Crystal & Symmetry & Method & Remark & Result \\
\hline
SrHfO$_{3}$/CaSnO$_{3}$ interface, (001) orientation, at the in-plane lattice constant of LaAlO$_{3}$ & - & an ML model of a dielectric-dependent hybrid+SOC & this method failed a lab check & electron barrier from the first layer into the second -1.26 eV \\
orthorhombic TcP$_{3}$(100) on an orthorhombic ScAlO$_{3}$(100) substrate, fit 2 & - & ML-r²SCAN+rVV10 & this method failed a lab check & work of separation 1.12 J/m² \\
PbZn$_{2}$GeN$_{4}$(0 1 0) slab & Pmn2$_{1}$, #31 & ML-r2SCAN & - & ionization energy 5.50 eV \\
Ga$_{3}$Pd$_{10}$Pt$_{4}$Au & Cmmm, #65 & ML-r2SCAN & - & bulk modulus 193 GPa \\
amorphous Si53Y17Al15B15 oxide & - & ML-r²SCAN+rVV10 & a learned potential made the glass & density 2.87 g/cm³ \\
BaPd$_{2}$In$_{2}$(1 0 0) slab & P2$_{1}$/m, #11 & ML-r2SCAN & - & surface energy 0.79 J/m2 \\
Ru2B3 on Si(001) & - & ML-r²SCAN with HSE06 band edges & this method failed a lab check & electron barrier 0.52 eV \\
amorphous Ge29Ga14Se47S10 & - & an ML model of a learned potential & - & density 4.43 g/cm³ \\
Mg$_{4}$SiO$_{7}$ & P6$_{3}$, #173 & ML-r²SCAN+U & - & mean electron effective mass 1.19 m_e \\
Ga$_{5}$Ru$_{3}$Al$_{2}$ & P4/mmm, #123 & ML-r2SCAN & - & formation energy -0.38 eV/atom \\
La$_{3}$Au$_{2}$Ti & P4/mmm, #123 & ML-r2SCAN & - & predicted band gap 0.00 eV \\
EuHCl & C2/c & ML-r²SCAN and HSE06 & - & electronic permittivity 3.96 \\
C$_{15}$H$_{9}$NO$_{6}$ & P-1, #2 & ML-HSE06 & - & predicted band gap 2.97 eV \\
Mg$_{2}$Ge$_{3}$O$_{8}$ & C2/m, #12 & ML-HSE06 & - & electronic permittivity 3.21 \\
R-3m RbDyS2(10-14) on Cmcm CaPtO3(010) & - & ML-r²SCAN+rVV10 with HSE06 band edges & 4f levels left out & valence offset (film less substrate) 0.46 eV \\
Sr$_{2}$PbCl$_{6}$ & P2$_{1}$/c, #14 & ML-HSE06 & - & predicted band gap 5.23 eV \\